Surrogate-model predictions

film of K(111) (Im-3m) on BaO(100) (Fm-3m) by estimated r2SCAN+rVV10 (remark: this method failed a lab check: work of separation) → work of separation 0.2 J/m²
Pb(001) deposited on Mo-terminated Mo3Si(001) by estimated r2SCAN+rVV10 (remark: this method has passed no lab check, and failed one on pairs that react) → work of separation 1.98 J/m²
film of Mo5Ge3(110) (I4/mcm) on ZrTe2(0001) (P-3m1) by estimated r2SCAN+rVV10 → work of separation 1.1 J/m²
film of AlB2(0001) (P6/mmm) on NbIr(110) (P4/mmm) by estimated r2SCAN+rVV10 → work of separation 5.02 J/m²
film of TiIr3(100) (Pm-3m) on PdCu3(111) (Pm-3m) by estimated r2SCAN+rVV10 → work of separation 4.24 J/m²
La(111) deposited on IrO2(101) by estimated r2SCAN+rVV10 (remark: this method has passed no lab check, and failed one on pairs that react) → work of separation 5.14 J/m²
film of Tc(0001) (P63/mmc) on Nb2AlC(10-10) (P63/mmc) by estimated r2SCAN+rVV10 → work of separation 3.04 J/m²
Cmcm SrSn(010) on Pm-3m TmAu(111) by estimated r2SCAN+rVV10 → work of separation 1.41 J/m²
Ag(001) deposited on MgWO4(−111) by estimated r2SCAN+rVV10 (remark: this method failed a lab check: a work of adhesion's change between two substrates) → work of separation 0.58 J/m²
film of HfO2(100) (P42/nmc) on Rb2PbCl6(110) (Fm-3m) by estimated r2SCAN+rVV10 → work of separation 0.42 J/m²
Pnma SrHfO3(010) on Cmc21 Cs2Se3(010) by estimated r2SCAN+rVV10 → work of separation 0.62 J/m²
film of V3S(110) (I-42m) on MnO(100) (Fm-3m) by estimated r2SCAN+rVV10 (remark: this method failed a lab check: work of separation) → work of separation 2.22 J/m²